a-B0.55Al0.45O0.6N0.6 was studied in ML-r²SCAN+rVV10 (remark: a learned potential made the glass), where its formation energy equals -1.9 eV/atom. a film of NaAlF4 (010) on cubic GeTe (100) was studied in ML-r²SCAN+rVV10 with HSE06 band edges, where its valence offset (film less substrate) equals -5.4 eV. Within ML-r²SCAN with hybrid band edges, an a-Sc0.7Al0.3O1.5/InGaSb2 stack (remark: a learned potential made the glass; this method failed a lab check) is found to have an electron barrier of 3.1 eV. a-(HfO2)0.806(GeO2)0.147(Bi2O3)0.047 was studied in ML-r²SCAN with HSE06's shift (remark: a learned potential made the glass; this method failed a lab check), where its predicted Tauc gap equals 4.7 eV. Within an ML model of the study of a defect (r²SCAN, against HSE06's band edges), an Al(Be) center in tetragonal Be2SnSiAs4 in I-4 (remark: further charges may be stable) is found to have a defect's formation energy in mid-gap, under the growth that favours it of 0.4 eV. Within ML-RPBE, cubic Hf2TcCo (100) in Fm-3m is found to have an adsorption energy of H by RPBE of -0.8 eV. a film of NaErS2 (10-14) on Ta3N5 (001), coincidence cell 2 was studied in ML-r²SCAN+rVV10 with HSE06 band edges (remark: 4f levels left out), where its valence offset (film less substrate) equals -0.3 eV. Within ML-r²SCAN+rVV10 with HSE06 band edges, a film of tetragonal HfO2 (001) on rhombohedral InSe (0001) is found to have a valence offset (film less substrate) of -3.1 eV. Within ML-r2SCAN, tetragonal Y5Ir2Ag (110) in I4/mcm is found to have a surface energy of 1.1 J/m². Within ML-r²SCAN+rVV10 with HSE06 band edges, Ce (001) on TiO2-ended SrTiO3 (001) is found to have an electron barrier of -0.1 eV. a-In18As35S47 (at.%) was studied in ML-r²SCAN+rVV10 (remark: a learned potential made the glass), where its density equals 4.1 g/cm³. A Vac(Ca)⁰ center in tetragonal Sr2CaZn in P4/mmm (under calcium-rich conditions) was studied in ML-r2SCAN, where its formation energy equals 0.9 eV.